Machine-learning estimates, not calculations

Calculations on the Cr interstitial neighboring the Cr interstitial in c-Si with estimated HSE06 yield a binding energy (positive if they attract) (Cr_i(0) + Cr_i(+1) → Cr_i–Cr_i(+1)) of 0.83 eV.
With ML-estimated HSE06, we obtain for a Ta-for-Si substitution neighboring a Be-for-Si substitution in sinoite (Si2N2O) a binding energy (positive if they attract) (between neutral defects) of 4.66 eV.